Estimated by a model fitted to DFT

Task: estimate the ML-predicted hybrid DFT (HSE06) result for a vacancy of Hf next to interstitial O in monoclinic HfO2 (space group P21/c) (remark: shallow levels aren't counted).
Answer: charge-state transition level (4-/6-) under the CBM 2.27 eV

Q: What does estimated DFT (r2SCAN) give for interstitial nickel (Niᵢ) diffusion in 4H-SiC (space group P6₃mc, hexagonal) (q=+1)?
A: The migration barrier is 1.57 eV.